Approximate values from a learned model for known or invented materials (not first-principles results).

Cd(0001) contact to single-layer ZrSe3 by ML-r²SCAN+rVV10 with HSE06 band edges (remark: this method failed a lab check) -> n-type SBH 0.4 eV
V(110) contact to single-layer ZrSe2 by ML-r²SCAN+rVV10 with HSE06 band edges (remark: this method failed a lab check) -> n-type SBH 0.4 eV
monolayer SnS on 1T-TaS2 by ML-r²SCAN+rVV10 with HSE06 band edges (remark: this method failed a lab check) -> n-type SBH 1.8 eV
TaSe2 contact to single-layer MoTe2 by ML-r²SCAN+rVV10 with HSE06 band edges (remark: this method failed a lab check) -> n-type SBH 1.4 eV
monolayer α-In2Se3 (octahedral In down) on Ni(111) by ML-r²SCAN+rVV10 with HSE06 band edges (remark: this method failed a lab check) -> n-type SBH -0.3 eV
Ti3C2Cl2 contact to single-layer ZrS2 by ML-r²SCAN+rVV10 with HSE06 band edges (remark: this method failed a lab check) -> n-type SBH 0.3 eV
CuZn(110) contact to single-layer GaSe by ML-r²SCAN+rVV10 with HSE06 band edges (remark: this method failed a lab check) -> n-type SBH 1.0 eV
PtTe contact to single-layer BiOI by ML-r²SCAN+rVV10 with HSE06 band edges (remark: this method failed a lab check) -> n-type SBH 0.0 eV
Sn(100) contact to single-layer PtS2 by ML-r²SCAN+rVV10 with HSE06 band edges (remark: this method failed a lab check) -> n-type SBH 0.8 eV
RhTe2 contact to single-layer MoSSe (S side down) by ML-r²SCAN+rVV10 with HSE06 band edges (remark: this method failed a lab check) -> n-type SBH 0.6 eV
Pb(111) contact to single-layer antimonene by ML-r²SCAN+rVV10 with HSE06 band edges (remark: this method failed a lab check) -> n-type SBH 0.6 eV
NiSi2(111) contact to single-layer α-In2Se3 (octahedral In down) by ML-r²SCAN+rVV10 with HSE06 band edges (remark: this method failed a lab check) -> n-type SBH -0.4 eV
monolayer ZrS2 on TaN(100) by ML-r²SCAN+rVV10 with HSE06 band edges (remark: this method failed a lab check) -> n-type SBH 0.4 eV
Pt3Sn(111) contact to single-layer PbI2 by ML-r²SCAN+rVV10 with HSE06 band edges (remark: this method failed a lab check) -> n-type SBH 0.6 eV
Ca2N contact to single-layer GaSe by ML-r²SCAN+rVV10 with HSE06 band edges (remark: this method failed a lab check) -> n-type SBH 0.6 eV
NbS2 contact to single-layer ZrNCl by ML-r²SCAN+rVV10 with HSE06 band edges (remark: this method failed a lab check) -> n-type SBH 1.7 eV
ZrC(100) contact to single-layer GaS by ML-r²SCAN+rVV10 with HSE06 band edges (remark: this method failed a lab check) -> n-type SBH 0.4 eV
Pt(110) contact to single-layer GaS by ML-r²SCAN+rVV10 with HSE06 band edges (remark: this method failed a lab check) -> n-type SBH 1.0 eV
Ag(110) contact to single-layer PdSe2 by ML-r²SCAN+rVV10 with HSE06 band edges (remark: this method failed a lab check) -> n-type SBH 0.7 eV
Co(0001) contact to single-layer PtS2 by ML-r²SCAN+rVV10 with HSE06 band edges (remark: this method failed a lab check) -> n-type SBH 1.2 eV
TiSe2 contact to single-layer PtSe2 by ML-r²SCAN+rVV10 with HSE06 band edges (remark: this method failed a lab check) -> n-type SBH 1.2 eV
Ni(100) contact to single-layer ZrS2 by ML-r²SCAN+rVV10 with HSE06 band edges (remark: this method failed a lab check) -> n-type SBH 0.5 eV
TiN(100) contact to single-layer HfSe2 by ML-r²SCAN+rVV10 with HSE06 band edges (remark: this method failed a lab check) -> n-type SBH 0.1 eV
NiTe2 contact to single-layer BiOCl by ML-r²SCAN+rVV10 with HSE06 band edges (remark: this method failed a lab check) -> n-type SBH 0.0 eV
TiSe2 contact to single-layer BiOCl by ML-r²SCAN+rVV10 with HSE06 band edges (remark: this method failed a lab check) -> n-type SBH 0.8 eV
monolayer HfS2 on ZrSiSe by ML-r²SCAN+rVV10 with HSE06 band edges (remark: this method failed a lab check) -> n-type SBH 0.3 eV
monolayer WS2 on Ru(10-10) by ML-r²SCAN+rVV10 with HSE06 band edges (remark: this method failed a lab check) -> n-type SBH 0.9 eV
Td-MoTe2 contact to single-layer GeS by ML-r²SCAN+rVV10 with HSE06 band edges (remark: this method failed a lab check) -> n-type SBH 1.6 eV
monolayer α-In2Se3 (tetrahedral In down) on TiC(100) by ML-r²SCAN+rVV10 with HSE06 band edges (remark: this method failed a lab check) -> n-type SBH 0.6 eV
Ni(111) contact to single-layer WSi2N4 by ML-r²SCAN+rVV10 with HSE06 band edges (remark: this method failed a lab check) -> n-type SBH 0.8 eV
monolayer Bi2Te3 on VSe2 by ML-r²SCAN+rVV10 with HSE06 band edges (remark: this method failed a lab check) -> n-type SBH 0.0 eV